{"compound": "ZrSc3S20", "space_group": "Cmcm", "method": "ML-r2SCAN+D4", "heat of formation [eV/atom]": -0.86}
{"compound": "zinc germanium nitride", "space_group": "Pna21", "system": "antimony substitutional on germanium", "method": "ML-hybrid DFT (HSE06)", "remark": "further charges may be stable", "(-/0) charge transition level above the VBM [eV]": 3.14}
{"compound": "Eu8Cu7CoO24", "space_group": "Pm-3m", "method": "ML-r2SCAN+U", "heat of formation [eV/atom]": -1.93}
{"compound": "Ni2AlAs", "space_group": "P63/mmc", "method": "ML-DFT (r2SCAN)", "bulk resistivity at room temperature [micro-ohm cm]": 12.8}
{"compound": "Mo2B on AlGaN2(000-1)", "method": "ML-r2SCAN with HSE06 band edges", "remark": "this method failed a lab check", "Ec − EF at the interface [eV]": 1.38}
{"compound": "a-Nb0.63Ca0.37O0.74N0.8", "method": "ML-DFT (r2SCAN)", "remark": "a learned potential made the glass", "static dielectric constant": 23.1}
{"compound": "Sb(0001)/monolayer MoTe2 contact", "method": "ML-r2SCAN+rVV10 with HSE06 band edges", "remark": "this method failed a lab check", "Ec − EF at the interface [eV]": 0.35}
{"compound": "Mg6Co(CN2)2N3", "space_group": "P21212", "method": "ML-DFT (r2SCAN)", "shear modulus G [GPa]": 42.7}